Rough figures, taken from calculations and perturbed at random.

The E(−2/0) - E_VBM obtained with approximate r²SCAN for Al on Hf's site next to F on O's site in HfO2 (Pca21) is about 4.3 eV.
Result for the InGaP (In content 37.5%)–AlAs heterointerface, strained to GaAs (110), approximate HSE06+SOC level, band offset CBM(AlAs) − CBM(In0.375Ga0.625P): -0.05 eV.
What does approximate HSE06+SOC give for the band offset CBM(Al0.25Ga0.75N) − CBM(GaN) of GaN/Al0.25Ga0.75N on GaN(10−10)? about 0.28 eV.
Question: For Cl on S's site next to a vacancy of S in zinc-blende ZnS (F-43m), what is the pairing energy ((Cl_{S}–V_{S}) (q = +1) formed from Cl_{S} (q = +1) + V_{S} (q = 0), positive = bound) in approximate r²SCAN? Answer: 0.59 eV.
Next is C replacing N adjacent to C replacing N in wurtzite AlN, where approximate r²SCAN puts the lowest obtained energy ΔE_min at 4.37 Å defect spacing and charge -2, measured from the closest-pair configuration at about 0.0 eV.
Based on approximate r²SCAN, the ΔE_seg (In0.5Al0.5As bulk → interface) for Te in place of As at the interface of In0.5Al0.5As on In0.5Ga0.5As(001) (0.72×10¹⁴ per cm²) is estimated at about -0.26 eV.
Estimated barrier height ΦBn for a TaSi2 contact on 3C-SiC(100) (remark: this method failed its lab check) (approximate r²SCAN with HSE06 band edges): about -0.27 eV.
In approximate HSE06+SOC, the band offset VBM(AlAs0.875Sb0.125) − VBM(Al0.3125Ga0.6875As) associated with the AlAsSb (Sb content 12.5%)–AlGaAs (Al content 31.25%) heterointerface, strained to GaAs (001) is about -0.05 eV.
According to approximate r²SCAN+rVV10 with HSE06 band edges, the band offset CBM(GeSe) − CBM(Ga2O3) for an orthorhombic GeSe(100)/rhombohedral Ga2O3(10-11) stack equals about -0.28 eV.
The approximate HSE highest transition-state energy among solute hops for V_{Ga}-mediated Ge_{Ga} diffusion in β-Ga2O3 (-2 charge state) is about 3.3 eV.
For Li as an interstitial at the interface of GaAs on Ge(110) (1.46×10¹⁴ per cm²), the ΔE_seg (GaAs bulk → interface) at the approximate HSE level of theory is about -0.11 eV.
With exchange and correlation described by approximate HSE, the E(−2/−1) - E_VBM for F replacing O adjacent to Ge replacing Y in bixbyite Y2O3 is about 5.2 eV.
The approximate r²SCAN number for the segregation energy at the most favourable site of the Ti host with Rh solute at T = 800 K is about -0.70 eV.
Note that the approximate HSE pairing energy (p-type limit, EF = Ev, positive = bound) for Si replacing In adjacent to Si replacing In in zinc-blende InP (F-43m) is about -0.7 eV.
